Machine-learning estimates, not calculations

gallium nitride (GaN), defect pair of Mo replacing Ga and interstitial Ga by surrogate hybrid DFT (HSE06) (remark: shallow levels aren't counted) -> Ec − ε(4+/3+) 2.71 eV
hexagonal boron nitride, defect pair of Mg replacing B and an interstitial Fe atom by estimated hybrid DFT (HSE06) (remark: shallow levels aren't counted) -> Ec − ε(+/0) 3.23 eV
gallium arsenide (GaAs), defect pair of Be replacing Ga and In replacing Ga by surrogate hybrid DFT (HSE06) -> pairing energy for neutral defects (positive means attraction) 0.02 eV
4H-silicon carbide [P63mc], defect pair of Cl replacing Si and S replacing C by ML-hybrid DFT (HSE06) (remark: shallow levels aren't counted) -> Ec − ε(+/0) 1.1 eV
beta-silicon nitride, defect pair of a vacant N site and a vacant N site by estimated hybrid DFT (HSE06) -> pairing energy for neutral defects (positive means attraction) 1.67 eV
wurtzite beryllium oxide, diffusion of the Ta(Be)-Va(Be) complex, singly positive by surrogate DFT (r2SCAN) -> migration barrier 2.72 eV
diamond-cubic Ge [Fd-3m], Bi on Ge's site next to Te on Ge's site by ML-predicted hybrid DFT (HSE06) -> pairing energy for (Bi(Ge)–Te(Ge))••• from Bi(Ge)• + Te(Ge)•• (positive means attraction) -0.69 eV
α-Al2O3 [R-3c], Be on Al's site next to interstitial Li by ML-estimated hybrid DFT (HSE06) (remark: shallow levels aren't counted) -> ε(2+/+) − Ev 0.45 eV